# Predictions of a model fitted to DFT

With ML-DFT-r2SCAN, we obtain for Ba/Mg site exchange in orthorhombic MgBa [Cmcm, No. 63] (charge: 0) a ΔE for site exchange of a nearby atom pair of 1.12 eV.